Crystal	Symmetry	Functional	Static dielectric constant κ
Hf7Ti13Cu9O48	C2	ML-r2SCAN and HSE06	39.3
MnGe3Te4	R3m, #160	ML-r2SCAN and r2SCAN+rVV10	55.2
LiSrP	P63/mmc, #194	ML-r2SCAN	19.0
TbGa3(BO3)4 (terbium gallium borate)	R32, #155	ML-r2SCAN+U and HSE06	12.4
Li4MnTaO6	C2	ML-r2SCAN+U and HSE06	20.2
Li3MnO6	Cmc21, #36	ML-r2SCAN, with HSE06's ε∞	8.2
CuLaGa3O7	Cmm2, #35	ML-r2SCAN	13.9
Mg6Zn4As10O35	Ccce, #68	ML-r2SCAN	9.1
CaSn2Te3	I4/mmm, #139	ML-r2SCAN and r2SCAN+rVV10	152
AlTaMoO6	Cmmm, #65	ML-r2SCAN	34.9
Sr3B2S6	C2/c, #15	ML-r2SCANh	9.1
AgHf2TeO8	Cmmm	ML-r2SCAN	18.8
NiRuTaO6	Cmmm, #65	ML-HSE06	38.3
FeSn2(GaO3)2	P4/mcc, #124	ML-r2SCAN+U+rVV10 and HSE06	15.4
SrHfV2O8	P6322, #182	ML-r2SCAN	12.4
Hg3TiBr6	P21/c, #14	ML-r2SCAN+U and HSE06	15.8
BaCa3TiAs4	P-43n, #218	ML-r2SCAN	16.2
Sr3NiNb2O9 (strontium nickel niobate)	P63/mmc, #194	ML-r2SCAN+U and HSE06	37.1
Sm2W3O12	Pbcn	ML-r2SCAN+U, with HSE06's ε∞	5.84
Ba2GaTaO6	I4/m, #87	ML-r2SCAN	26.7
Mg3Ni5O8	R-3m, #166	ML-r2SCAN+U and HSE06	10.6
Fr4Mg2V2O9	Pbcn	ML-r2SCAN	9.0
Tl2Ca(H2As2O7)2·2H2O	P-1, #2	ML-r2SCAN	9.2
NaPO3 (sodium metaphosphate)	R3c, #161	ML-r2SCAN	5.38
YLiW2O8	P-1, #2	ML-r2SCAN+U and HSE06	13.3
Na2In2GeSe6	Cc, #9	ML-r2SCAN+rVV10	9.6
Ba3Ra3U2O12	R-3	ML-r2SCAN	17.1
CdSrLaBiO6	C2/m, #12	ML-r2SCAN	21.7
Ti(SeO4)2	C2/c, #15	ML-r2SCAN and r2SCAN+rVV10	11.4
Ba4Ta2WO12	R3m, #160	ML-r2SCAN	46.3
LiAl5I8	F-43m, #216	ML-r2SCAN	9.6
Rb2CrO4 (dirubidium chromate)	Fddd, #70	ML-r2SCAN+U and HSE06	6.05